C6H4N2O7Pa in C2; ML-r²SCAN+rVV10; Poisson coefficient 0.31